Compound  Space group  Case  Method  Remark  Result
CuAu(101) on TaB(101) (CrB structure)  -  -  ML-r2SCAN+rVV10  this method failed a lab check  work of separation 3.19 J/m²
RbAlO2  P63/mmc  O vacancy  ML-HSE  further charges may be stable  transition level above valence band (+1/0) 3.56 eV
PbIn2Se4  No. 62  (001) surface plane, from the bulk band edges  ML-HSE  -  ionization energy 5.98 eV
ZrTe3/Ga2AsP(001) metal-semiconductor junction  -  -  ML-r²SCAN  -  interface energy 0.52 J/m²
Fm-3m Li2S(111) on Fm-3m PbS(100)  -  -  ML-r2SCAN+rVV10 with HSE06 band edges  -  valence offset (film less substrate) -1.46 eV
elemental manganese  No. 213  dilute Si solute  ML-r²SCAN  -  heat of solution from its element -0.84 eV
HfHg  No. 129  (111) surface plane  ML-r2SCAN+rVV10  -  work function 4.09 eV
In0.5625Ga0.4375As/MgS0.4375Se0.5625 on InP(001)  -  -  ML-HSE06+SOC  this method failed a lab check  hole barrier from the first layer into the second 1.95 eV
TiHf4Nb3  No. 47  -  ML-r²SCAN  -  shear modulus 38.7 GPa
Mg4GaHg3  No. 123  (001) surface plane  ML-r²SCAN  -  work function 4.06 eV
ThMn2  No. 194  -  ML-r²SCAN  -  bulk modulus 61 GPa
glassy 82La2O3–18Bi2O3 (mol%)  -  -  ML-r2SCAN+rVV10  a learned potential made the glass  formation energy -3.22 eV/atom